Within ML-r2SCAN meta-GGA, tetragonal Nb2IrAu (P4/mmm) is found to have a reflectance at the local minimum of the reflection spectrum of 52.0 %. Within ML-r2SCAN meta-GGA, hexagonal Mg3Ir (P63cm) is found to have a reflectance at the local minimum of the reflection spectrum of 51.5 %. tetragonal Sn16Te8P3Se4S (I4mm) was studied in ML-r²SCAN+rVV10, where its reflectance at the local minimum of the reflection spectrum equals 62.4 %. Within ML-r²SCAN+rVV10, rhombohedral TiSi2SnTe2Se6 (R3m) is found to have a reflectance at the local minimum of the reflection spectrum of 28.0 %. Within ML-r2SCAN meta-GGA, Ti3Fe2Zn (P4/mmm) is found to have a reflectance at the local minimum of the reflection spectrum of 48.9 %. Within ML-r2SCAN meta-GGA, cubic BaCa2LaEuGa4Au4 (Fm-3m) is found to have a reflectance at the local minimum of the reflection spectrum of 47.7 %. Within ML-r2SCAN meta-GGA, rhombohedral SrPtAuIn (R3m) is found to have a reflectance at the local minimum of the reflection spectrum of 36.6 %. Within ML-r2SCAN meta-GGA, V2ScMn3 (P4/mmm) is found to have a reflectance at the local minimum of the reflection spectrum of 42.7 %. Within ML-r2SCAN meta-GGA, Sr2Mg3Zn4Ta (P-4m2) is found to have a reflectance at the local minimum of the reflection spectrum of 53.9 %. Within ML-r2SCAN meta-GGA, LaRh4In2 (I4/mmm) is found to have a reflectance at the local minimum of the reflection spectrum of 49.6 %. Within ML-r2SCAN meta-GGA, tetragonal YSe2 (P4/nmm) is found to have a reflectance at the local minimum of the reflection spectrum of 15.7 %. rhombohedral K6Rb6H4PdAu (R3m) was studied in ML-r2SCAN meta-GGA, where its reflectance at the local minimum of the reflection spectrum equals 8.7 %. Ba2Pd4SnSb3 (P-4m2) was studied in ML-r2SCAN meta-GGA, where its reflectance at the local minimum of the reflection spectrum equals 22.6 %. Within ML-r2SCAN meta-GGA, tetragonal Cu2Ge (P4/nmm) is found to have a reflectance at the local minimum of the reflection spectrum of 43.9 %. Within ML-r²SCAN+rVV10, monoclinic Na10Y12Hf18N35 (Pm) is found to have a reflectance at the local minimum of the reflection spectrum of 10.3 %. Within ML-r2SCAN meta-GGA, cubic Ca12Zn6Sb (Im-3) is found to have a reflectance at the local minimum of the reflection spectrum of 51.0 %. YIn3B2 (P6/mmm) was studied in ML-r2SCAN meta-GGA, where its reflectance at the local minimum of the reflection spectrum equals 54.8 %. orthorhombic Sc3Rh4Zn2 (Pmn21) was studied in ML-r2SCAN meta-GGA, where its reflectance at the local minimum of the reflection spectrum equals 43.5 %. hexagonal Ag4GaC2S (P-6m2) was studied in ML-r2SCAN meta-GGA, where its reflectance at the local minimum of the reflection spectrum equals 29.9 %. Within ML-r2SCAN meta-GGA, PuGa6 (P4/nbm) is found to have a reflectance at the local minimum of the reflection spectrum of 58.5 %. orthorhombic NiGeTe (Pca21) was studied in ML-r2SCAN meta-GGA, where its reflectance at the local minimum of the reflection spectrum equals 57.3 %. Within ML-r2SCAN meta-GGA, Sc3NiRh2 (P4/mmm) is found to have a reflectance at the local minimum of the reflection spectrum of 30.8 %. Within ML-r2SCAN meta-GGA, orthorhombic Y3Mo (Immm) is found to have a reflectance at the local minimum of the reflection spectrum of 50.7 %. Within ML-r2SCAN meta-GGA, Ti6BTe2 (P-62m) is found to have a reflectance at the local minimum of the reflection spectrum of 45.0 %.